Estimated by a model fitted to DFT

Q: What does estimated r²SCAN+rVV10 give for TaB (111) (Cmcm)/Sr (0001) (P6_3/mmc)?
A: The separation work is 2.07 J/m².

Task: estimate the estimated r²SCAN+rVV10 result for Ti8C5 (01-12) (R-3m)/Ag3Sn (001) (Pmmn).
Answer: separation work 2.26 J/m²

Task: estimate the estimated r²SCAN+rVV10 result for I4/mmm Ca4P2O(001) on R-3m Bi2Te2Se(0001).
Answer: separation work 0.46 J/m²

Task: estimate the estimated r²SCAN+rVV10 result for HfW2 (111) (Fd-3m)/BN (110) (F-43m) (remark: this method failed a lab check: work of separation).
Answer: separation work 3.09 J/m²